Surrogate-model predictions for real and hypothetical materials (not first-principles results).

non-crystalline Al0.43La0.33B0.24O0.6N0.6 by ML-r2SCAN+rVV10 (remark: a learned potential made the glass) -> energy of formation ΔEf -2.31 eV per atom